Surrogate-model predictions

compound & symmetry & system & method & remark & E$_{c}$ − ε(7+/5+) [eV] \\
\hline
monoclinic hafnia & P2$_{1}$/c & P$_{\mathrm{O}}$–Ti$_{\mathrm{Hf}}$ complex & ML-estimated HSE06 & shallow levels aren't counted & 4.56 \\